A fitted model's guesses for materials that may not exist (not calculations).

Calculations on the P3121 IrGe4(0001)/Pnnm platinum digermanide (110) interface with ML-r²SCAN+rVV10 (remark: this method failed a lab check) yield a work of separation W_sep of 2.0 J m⁻². With ML-r²SCAN+rVV10, we obtain for the P-3m1 silver subfluoride (01-11)/P-3m1 MgO2H2(0001) interface (remark: this method failed a lab check) a work of separation W_sep of 0.5 J m⁻². With ML-r²SCAN+rVV10, we obtain for the Pnnm iron diselenide (010)/Pnma barium disilicate (100) interface (remark: this method failed a lab check) a work of separation W_sep of 0.2 J m⁻². With ML-r²SCAN+rVV10, we obtain for the Fm-3m potassium hydride (110)/P63mc aluminum nitride (11-20) interface (remark: this method failed a lab check) a work of separation W_sep of 1.1 J m⁻². Calculations on the Pca21 Bi2MoO6(100)/P4/nmm lead chlorofluoride (001) interface with ML-r²SCAN+rVV10 (remark: this method failed a lab check) yield a work of separation W_sep of 0.6 J m⁻². With ML-r²SCAN+rVV10, we obtain for the Fm-3m lanthanum(100)/Pm-3m LuMg(100) interface (remark: this method failed a lab check) a work of separation W_sep of 1.8 J m⁻². Calculations on I4/mmm Dy2O2Te(101) on P4mm BaTiO3(210) with ML-r²SCAN+rVV10 (remark: this method failed a lab check) yield a work of separation W_sep of 1.8 J m⁻². Calculations on the R-3 MgPSe3(0001)/Pm-3m barium stannate (110) interface with ML-r²SCAN+rVV10 (remark: this method failed a lab check) yield a work of separation W_sep of 0.3 J m⁻². With ML-r²SCAN+rVV10, we obtain for the I-42d CaGeN2(101)/P-3m1 SrMg2As2(0001) interface (remark: this method failed a lab check) a work of separation W_sep of 1.6 J m⁻². With ML-r²SCAN+rVV10, we obtain for the F-43m gallium antimonide (110)/Fm-3m tin telluride (110) interface (remark: this method failed a lab check) a work of separation W_sep of 0.7 J m⁻². Calculations on the I-4 zinc indium telluride (100)/Fm-3m zirconium nitride (100) interface with ML-r²SCAN+rVV10 (remark: this method failed a lab check) yield a work of separation W_sep of 1.0 J m⁻². Calculations on the P-3m1 zirconium disulfide (0001)/Pm-3m BaMoO3(100) interface with ML-r²SCAN+rVV10 (remark: this method failed a lab check) yield a work of separation W_sep of 1.2 J m⁻². Calculations on the Fm-3m platinum(111)/Ibam V6Si5(010) interface with ML-r²SCAN+rVV10 (remark: this method failed a lab check) yield a work of separation W_sep of 5.0 J m⁻². Calculations on R-3 Mo3Te4(11-20) on I41/amd ZrSiO4(110) with ML-r²SCAN+rVV10 (remark: this method failed a lab check) yield a work of separation W_sep of 0.3 J m⁻². Calculations on the Fm-3m zirconium dodecaboride (111)/Fm-3m copper(111) interface, lattice match 2 with ML-r²SCAN+rVV10 (remark: this method failed a lab check) yield a work of separation W_sep of 4.1 J m⁻². With ML-r²SCAN+rVV10, we obtain for the I41md niobium arsenide (001)/I-42d copper indium diselenide (110) interface (remark: this method failed a lab check) a work of separation W_sep of 2.5 J m⁻². With ML-r²SCAN+rVV10, we obtain for the I4/mmm NbGa3(001)/P-3m1 SrMg2Bi2(10-11) interface (remark: this method failed a lab check) a work of separation W_sep of 1.1 J m⁻². With ML-r²SCAN+rVV10, we obtain for the Fdd2 platinum tetrafluoride (010)/I4/mmm Y2BiO2(001) interface, lattice match 2 (remark: this method failed a lab check) a work of separation W_sep of 4.9 J m⁻². With ML-r²SCAN+rVV10, we obtain for the Pmn21 Cu2MgSiS4(010)/R-3m PtCoO2(0001) interface (remark: this method failed a lab check) a work of separation W_sep of 2.9 J m⁻². With ML-r²SCAN+rVV10, we obtain for the Pm-3m ruthenium aluminide (110)/P42/mbc selenium dioxide (100) interface (remark: this method failed a lab check) a work of separation W_sep of 1.9 J m⁻². With ML-r²SCAN+rVV10, we obtain for the P6322 nickel nitride (10-11)/I4/mmm titanium trialuminide (001) interface (remark: this method failed a lab check) a work of separation W_sep of 4.7 J m⁻². Calculations on the P-3m1 zirconium ditelluride (0001)/Fm-3m calcium oxide (100) interface with ML-r²SCAN+rVV10 (remark: this method failed a lab check) yield a work of separation W_sep of 0.4 J m⁻². With ML-r²SCAN+rVV10, we obtain for Pm-3m CsCl(110) on Imm2 SrSi6N8(010), fit 2 (remark: this method failed a lab check) a work of separation W_sep of 0.6 J m⁻². Calculations on the Cmcm dysprosium chloride (001)/I4/mmm Sr4P2O(001) interface with ML-r²SCAN+rVV10 (remark: this method failed a lab check) yield a work of separation W_sep of 0.3 J m⁻².